At the ML-r2SCAN+rVV10 level, a Hf(0001)/Zr3GeO8(101) stack (remark: this method failed a lab check) shows a work of separation W_sep of 2.88 J m-2.
According to ML-r2SCAN+rVV10, a BaPdS2(110)/SnSe(010) (Cmcm) stack (remark: this method failed a lab check) has a work of separation W_sep of 0.46 J m-2.
At the ML-r2SCAN+rVV10 level, a La2BiO2(101)/SrNbO3(010) stack (remark: this method failed a lab check) shows a work of separation W_sep of 1.83 J m-2.
According to ML-r2SCAN+rVV10, a PtSi(100)/Ca3SiO(100) stack (remark: this method failed a lab check) has a work of separation W_sep of 2.22 J m-2.
At the ML-r2SCAN+rVV10 level, R-3m AgScO2(0001) on P21 Te2O5(001) (remark: this method failed a lab check) shows a work of separation W_sep of 0.97 J m-2.
According to ML-r2SCAN+rVV10, a monoclinic ZrO2(11-1)/Ho(10-11) stack (remark: this method failed a lab check) has a work of separation W_sep of 2.55 J m-2.
According to ML-r2SCAN+rVV10, a KErTe2(11-20)/ScAlN2(010) [wurtzite (10-10)] stack (remark: this method failed a lab check) has a work of separation W_sep of 1.09 J m-2.
At the ML-r2SCAN+rVV10 level, Pm-3n Mo3Ga(100) on P-3m1 Ac2O3(0001) (remark: this method failed a lab check) shows a work of separation W_sep of 1.80 J m-2.
According to ML-r2SCAN+rVV10, P-6m2 TaN(10-11) on P-3m1 Ag2F(01-11) (remark: this method failed a lab check) has a work of separation W_sep of 3.59 J m-2.
According to ML-r2SCAN+rVV10, an Ag2BaSnSe4(001)/Mo2GaC(0001) stack (remark: this method failed a lab check) has a work of separation W_sep of 2.54 J m-2.
According to ML-r2SCAN+rVV10, P4/nmm CuMnAs(110) on P6422 TaSi2(0001) (remark: this method failed a lab check) has a work of separation W_sep of 2.78 J m-2.
At the ML-r2SCAN+rVV10 level, a HfSiO4(100)/MgPd(110) stack (remark: this method failed a lab check) shows a work of separation W_sep of 1.44 J m-2.
At the ML-r2SCAN+rVV10 level, a Hf3Al3C5(0001)/Ca3Ti2O7(100) stack (remark: this method failed a lab check) shows a work of separation W_sep of 1.86 J m-2.
At the ML-r2SCAN+rVV10 level, an AgCl(110)/AlAs(100) stack (remark: this method failed a lab check) shows a work of separation W_sep of 1.37 J m-2.
At the ML-r2SCAN+rVV10 level, Fm-3m TiC(100) on P63/mmc WSe2(0001) (remark: this method failed a lab check) shows a work of separation W_sep of 0.48 J m-2.
According to ML-r2SCAN+rVV10, a PbSe(111)/HoMg(100) stack (remark: this method failed a lab check) has a work of separation W_sep of 2.70 J m-2.
At the ML-r2SCAN+rVV10 level, a CdTe(100)/KHgF3(110) stack (remark: this method failed a lab check) shows a work of separation W_sep of 0.85 J m-2.
According to ML-r2SCAN+rVV10, a TiO(001)/Cu(111) stack, lattice match 2 (remark: this method failed a lab check) has a work of separation W_sep of 2.32 J m-2.
According to ML-r2SCAN+rVV10, a Bi2MgO6(100)/InTaO4(010) stack (remark: this method failed a lab check) has a work of separation W_sep of 1.17 J m-2.
According to ML-r2SCAN+rVV10, Fm-3m LiBr(100) on R-3m Ba3P2O8(0001) (remark: this method failed a lab check) has a work of separation W_sep of 0.33 J m-2.
According to ML-r2SCAN+rVV10, Pm-3m TmMg(100) on R3m MoS2(0001) (remark: this method failed a lab check) has a work of separation W_sep of 1.96 J m-2.
According to ML-r2SCAN+rVV10, I4/mcm CoSn2(100) on C2/m CuAl(001) (remark: this method failed a lab check) has a work of separation W_sep of 2.12 J m-2.
At the ML-r2SCAN+rVV10 level, a Ge2Sb2Te5(0001)/Sr4As2O(001) stack (remark: this method failed a lab check) shows a work of separation W_sep of 0.52 J m-2.
At the ML-r2SCAN+rVV10 level, a Li(100)/BaO2(110) stack (remark: this method failed a lab check) shows a work of separation W_sep of 2.64 J m-2.
According to ML-r2SCAN+rVV10, a hexagonal MoS2(0001)/YGe3(001) stack (remark: this method failed a lab check) has a work of separation W_sep of 0.51 J m-2.
At the ML-r2SCAN+rVV10 level, a SiTe2(0001)/BaZrO3(100) stack (remark: this method failed a lab check) shows a work of separation W_sep of 0.43 J m-2.
At the ML-r2SCAN+rVV10 level, a Co2MnSi(111)/AlB2(10-11) stack (remark: this method failed a lab check) shows a work of separation W_sep of 4.07 J m-2.
At the ML-r2SCAN+rVV10 level, Fm-3m BaO(100) on Pm-3m SrTaO3(100) (remark: this method failed a lab check) shows a work of separation W_sep of 2.35 J m-2.
At the ML-r2SCAN+rVV10 level, a Ta2O5(100)/LuPO4(110) stack (remark: this method failed a lab check) shows a work of separation W_sep of 1.05 J m-2.
At the ML-r2SCAN+rVV10 level, Pm-3n V3Si(100) on C2/m Ga2O3(100) (remark: this method failed a lab check) shows a work of separation W_sep of 1.95 J m-2.
At the ML-r2SCAN+rVV10 level, an YH2(111)/MgB4(101) stack (remark: this method failed a lab check) shows a work of separation W_sep of 1.77 J m-2.
At the ML-r2SCAN+rVV10 level, a Sb2Te2Se(0001)/GdVO4(110) stack (remark: this method failed a lab check) shows a work of separation W_sep of 0.26 J m-2.